compound; theory; GB segregation free energy [eV]
Tc in Cu at 700 K; ML-r2SCAN; -0.30
magnesium in hexagonal close-packed cobalt at 550 K; ML-r2SCAN; -0.47
H in Al at 850 K; ML-r2SCAN; -0.18
Mo host with Ir solute at T = 450 K; ML-r2SCAN; -1.31
I in Co at 900 K; ML-r2SCAN; -1.24
Cu host with Sn solute at T = 450 K; ML-r2SCAN; -0.63
Cu host with Bi solute at T = 750 K; ML-r2SCAN; -1.02
As in Rh at 850 K; ML-r2SCAN; -0.84
Cu host with P solute at T = 500 K; ML-r2SCAN; -0.88
O in Ag at 800 K; ML-r2SCAN; -0.33
Al host with Ir solute at T = 500 K; ML-r2SCAN; -0.63
Pt host with Be solute at T = 450 K; ML-r2SCAN; -0.41
Sb in W at 550 K; ML-r2SCAN; -1.84
Sc in Al at 800 K; ML-r2SCAN; -0.36
Na in Al at 900 K; ML-r2SCAN; -0.76
Au host with Y solute at T = 600 K; ML-r2SCAN; -0.43
Cu host with Cr solute at T = 400 K; ML-r2SCAN; -0.32
Ir host with Pd solute at T = 850 K; ML-r2SCAN; -0.33
Cd in Ta at 750 K; ML-r2SCAN; -0.41
Au host with Pd solute at T = 650 K; ML-r2SCAN; -0.06
Co host with Ge solute at T = 600 K; ML-r2SCAN; -0.32
Ag host with Hg solute at T = 700 K; ML-r2SCAN; -0.13
Pt host with Hf solute at T = 700 K; ML-r2SCAN; -0.04
Rh host with Co solute at T = 450 K; ML-r2SCAN; -0.18
Ru host with P solute at T = 800 K; ML-r2SCAN; -1.39
Al host with Hf solute at T = 600 K; ML-r2SCAN; -0.33
Cu host with Bi solute at T = 400 K; ML-r2SCAN; -1.05
Al host with F solute at T = 500 K; ML-r2SCAN; -0.77
Mo host with As solute at T = 900 K; ML-r2SCAN; -1.18
Ir host with Al solute at T = 900 K; ML-r2SCAN; -0.22
Al host with H solute at T = 550 K; ML-r2SCAN; -0.20
Ta host with Ti solute at T = 850 K; ML-r2SCAN; -0.40